Properties predicted by machine learning (not first-principles results).

[ML-r2SCAN+U] SrReRhO6 (space group P312), at 300 K: lattice thermal conductivity (c) = 2.60 W/(m K)
[ML-r2SCAN+U] RaCu2O4 (space group Cmmm), temperature: 300 K: lattice thermal conductivity (c) = 6.6 W/(m K)